Surrogate-model predictions

- 4H-SiC, In_Si-V_Si pair in charge state 0: ML-predicted r2SCAN migration enthalpy 5.25 eV